Machine-learning estimates for materials that may not exist

ML-r2SCAN and r2SCAN+rVV10 run on GaOF (space group Pbca) finished: static dielectric constant = 9
ML-r2SCAN+rVV10 run on melt-quenched amorphous Si14.5Sr11.6P8.7Ba1.4O63.8 (remark: a learned potential made the glass) finished: density = 3.4 g/cm³
ML-r2SCAN run on CaLaMgTi2Si3S12(SH) (space group P21/m) finished: shear modulus = 22 GPa
ML-HSE06 + spin-orbit coupling run on Zn0.5625Mg0.4375S0.8125Te0.1875/In0.3125Al0.1875Ga0.5P interface on a (001) InP substrate (remark: this method failed a lab check) finished: electron barrier from the first layer into the second = -0.2 eV
ML-r2SCAN run on Ac2In2SiSnS6 (space group I-42d) finished: electronic permittivity by r2SCAN = 8
ML-r2SCAN run on SiSnGeSe6 (space group P-1) finished: predicted band gap = 1.3 eV
ML-r2SCAN run on Fe3Sn deposited on InAs(001) finished: interface energy = 1.6 J/m²
ML-RPBE run on Ba2GaAsO6 (space group I4/m), (100) surface finished: adsorption energy of O by RPBE = 2.3 eV